Surrogate-model predictions

Crystal  Theory  Remark  Ideal work of separation [J m⁻²]
Pd$_4$S(001) grown on Ir$_3$Si(001)  ML-estimated r2SCAN+rVV10  -  4.4
Cr$_3$C(010) grown on PdCoO$_2$(01$\bar{1}$2)  ML-estimated r2SCAN+rVV10  -  4.3
Rh$_2$P(110) grown on SrNb$_4$O$_6$(001)  ML-estimated r2SCAN+rVV10  -  1.5
PdSi(011) grown on Cd$_2$GeAs$_4$(001)  ML-estimated r2SCAN+rVV10  this method failed a lab check: work of separation  1.2